A fitted model's guesses for real and hypothetical materials (not first-principles results)

According to an ML model of an independent-particle absorption spectrum (r2SCAN, shifted to HSE06's gap), BaCaLaAgGe2 (space group P21/c) has a refractive index at 589 nm of 4.0.
At the ML-r2SCAN+U level, O30 S4 Se2 V6 Zn3 (space group P-1) (at 300 K) shows a frequency below which heat is carried (90%) of 212 cm-1.
At the ML-r²SCAN level, Ca1 O6 Pd1 Te1 (space group P312) shows a gap slope with pressure of 16 meV/GPa.
At the ML-r2SCAN+rVV10 level, Cu3 Se5 W1 (space group P-3) shows an elastic constant (C13) of 16 GPa.
At the ML-r2SCAN+rVV10 level, S2 Tl1 Y1 (space group Cc) shows an estimated least direct gap with spin-orbit coupling of 2.4 eV.
According to ML-r2SCAN+rVV10, Im-3m tantalum(100)/Pm-3m Sr3BiN(110) has an interface dipole of 2.8 eV.
At the ML-r²SCAN level, Al2 In2 Mg3 Sc3 Ti8 (space group C2/m) shows a lowest plasma frequency of 1.1 eV.
According to ML-r²SCAN, Ag2BaMg(TaO4)2 (space group P-3) has a widest phonon gap of 229 cm-1.
According to ML-r²SCAN, Eu1 Ni2 Si2 (space group P4/nmm) has an elastic constant (C11) of 209 GPa.
At the ML-r²SCAN level, RbF3 (space group P321) (at 300 K) shows a median free path (heat carriers) of 5 nm.
At the ML-r2SCAN+U level, AgCoIrCl6 (space group P-31c) (at 300 K) shows a lattice thermal conductivity (c) of 0.7 W/(m K).
According to ML-r2SCAN shifted to the HSE06 gap, Ga1 O9 V3 (space group C2/c) has an estimated onset above band gap of 0.10 eV.
According to ML-r²SCAN, As2 Hf3 Nb3 P1 (space group P-62m) has an elastic constant (C33) of 267 GPa.
According to ML-r2SCAN+rVV10 with HSE06 band edges, the Immm CsS(010)/C2/c yttrium orthosilicate (20-1) heterojunction has a conduction offset (film less substrate) of -1.3 eV.
According to ML-r2SCAN+rVV10, ruthenium diboride-structured osmium diboride (110) with an osmium(0001) overlayer (remark: this method failed a lab check) has a work of adhesion (at most twice the metal's surface energy) of 4.8 J/m².
At the ML-r2SCAN+rVV10 level, Cs2GeP2 (space group Ibam) shows a hole mass (along c) of 0.5 m_e.